Estimates, from a fitted model

Columns: ML-estimated low-frequency dielectric constant; ML-estimated high-frequency dielectric constant; ML-estimated average atomic volume [Å³]; ML-estimated enthalpy of formation ΔH_f [eV/atom]
HS₅ | 5.6, 4.5, 22.2, 0.03
Y₆SeS₁₂ | 13.1, 6.8, 21.3, -2.0
GdPbTaO₆ | 22.9, 4.7, 13.35, -2.7
Sr₂Ce₀.₀₁₈Y₀.₀₅NbTb₀.₉₅O₆.₀₄ | 29.4, 4.2, 14.22, -3.4
Ca₂HfSiO₆ | 17.1, 3.6, 11.45, -3.6
C₃ClO₁₃P₃SYb | 5.5, 2.4, 16.20, -2.1
GeNd₂O₉Ti₂ | 26.8, 4.5, 12.33, -3.2
Y2SnS7Pd | 14.8, 7.5, 21.5, -1.3